(101)-oriented Ba₂MgPd₇ surface (C222)
functional: ML-r2SCAN+rVV10
workfunction: 3.46 eV